Approximate values: calculated results with some random noise added.

The conduction offset (film less substrate) obtained with approximate r2SCAN+rVV10 with HSE06 band edges for the zircon-type ZrSiO4(100)/cubic GaSb(110) heterointerface is about 1.3 eV.
With approximate r2SCAN+rVV10 with HSE06 band edges, the conduction offset (film less substrate) for the cubic GeTe(110)/tetragonal CuInS2(101) heterointerface is about -0.03 eV.
If approximate r2SCAN+rVV10 with HSE06 band edges is used for the zircon-type HfSiO4(100)/monoclinic Y2SiO5(10-1) heterointerface, the resulting conduction offset (film less substrate) is about 0.2 eV.
System: the hexagonal WS2(0001)/benitoite-type BaTiSi3O9(0001) heterointerface; functional: approximate r2SCAN+rVV10 with HSE06 band edges; conduction offset (film less substrate): -1.1 eV.
Within approximate r2SCAN+rVV10 with HSE06 band edges, the conduction offset (film less substrate) for P2/c LuTaO4(11-1) on Fm-3m SrTe(100) comes to -0.11 eV.
The approximate r2SCAN+rVV10 with HSE06 band edges prediction for the conduction offset (film less substrate) of the orthorhombic GeS(001)/rhombohedral GaF3(01-12) heterointerface is 0.83 eV.
[approximate r2SCAN+rVV10 with HSE06 band edges] The conduction offset (film less substrate) for the rhombohedral RbDyO2(0001)/rhombohedral Te4O9(0001) heterointerface (remark: 4f levels left out) is about 3.3 eV.
